# Predictions of a model fitted to DFT for possibly hypothetical materials (not calculations)

At the ML-r²SCAN+rVV10 level, the interface between zinc (0001) and gallium oxide (11−20) (corundum type) (remark: this method failed a lab check) shows a W<sub>sep</sub> of 0.6 J m⁻². At the ML-r²SCAN+rVV10 level, K(110) on La2SiO5(100) (X1 oxyorthosilicate structure) (remark: this method failed a lab check) shows a W<sub>sep</sub> of 0.5 J m⁻².